README: all listed values are machine-learned estimates of what the stated method would give and should not be cited as calculations or measurements. Some random noise has been added.

For a system consisting of Au(001) deposited over Cr at 0.31 monolayer coverage on Pd₂Si(0001) (remark: this method has passed no lab check, and failed one on pairs that react), the estimated r2SCAN+rVV10 separation energy per unit area (after relaxation, impurity kept on the side that minimizes the energy) is 2.5 J/m².
Going by estimated HSE06 hybrid DFT, the complex binding energy (positive = bound) for neutral defects for a Br–P defect pair (Br_Te–P_Cd) in cadmium telluride (CdTe) should be about 0.9 eV.
If estimated HSE06 hybrid DFT is used for the vacancy-centred NC3V cluster in diamond cubic Si (Fd-3m), the resulting total binding energy (neutral cluster relative to all its separate neutral parts, positive if bound) is 4.50 eV.
For reference, the estimated HSE06 hybrid DFT binding energy (positive if they attract) (between neutral defects) for a pair made of a bismuth substitutional and a tellurium substitutional in α-Ge is 0.8 eV.
The segregation energy per atom (most stable interface position minus a position inside the semiconductor) obtained with estimated r2SCAN meta-GGA for Sb on the Si sublattice at the Hf₃Si₂/Si(001) interface (remark: an idealized interface) is -0.8 eV.
When the complex formed when an extra Mo atom between lattice sites joins a vacant site bordered by one Be in substitutional positions in diamond cubic Si (Fd-3m) is treated with estimated HSE06 hybrid DFT, the interstitial detachment energy (cost of moving the added interstitial far from the cluster, all species neutral) is about 3.1 eV.
Question: For the Cu-Cu pair (Cu_i–Cu_Si) in Si, what is the binding energy (positive if they attract) (between neutral defects) in estimated HSE06 hybrid DFT? Answer: 1.32 eV.
For the E_bind (positive = bound) for neutral defects for the As-W pair (As_Sb–W_Ga) in GaSb-I, the estimated HSE06 hybrid DFT value is 0.39 eV.
Evaluating the dopant segregation energy (positive if the dopant prefers the semiconductor interior to every interface site) for substitutional P in the interfacial region of a-La₀.₉Ga₀.₁O₁.₅/SiGe(001) (remark: an idealized interface; a learned potential made the glass) with estimated r2SCAN meta-GGA gives about -0.4 eV.
Our estimated HSE06 hybrid DFT estimate of the binding energy (positive if they attract) (between neutral defects) for the complex formed by a platinum interstitial and an aluminum interstitial in diamond cubic Si (Fd-3m, #227) is about 1.2 eV.
Estimated full dissociation energy (cost of separating the cluster into a vacancy and individual dopants, all neutral) for the BiC3V cluster in Si (estimated HSE06 hybrid DFT): about 3.42 eV.
At the estimated HSE06 hybrid DFT level, the complex binding energy (neutral pair from neutral constituents, > 0 is attractive) for a complex of a substitutional In impurity and a substitutional Zn impurity in Si-I is about 0.9 eV.
